compound  space group  case  theory  result
strontium scandium arsenide Sr3ScAs3  Pm-3m  at 300 K  ML-r²SCAN+rVV10  isotope-pure lattice thermal conductivity (LTC) 2.10 W/m-K
rubidium magnesium chloride Rb2MgCl4  I4/mmm  -  ML-r²SCAN+rVV10  shear modulus 11.8 GPa
CaHfN2  P63/mmc  (10-10) surface, from the bulk band edges  ML-DFT (r2SCAN)  E_vac − E_VBM 3.38 eV
Sr-La-Ga-Ir compound Sr5LaGa6Ir2  Cc  (100)-oriented surface  ML-DFT (r2SCAN)  E_vac − E_F 2.71 eV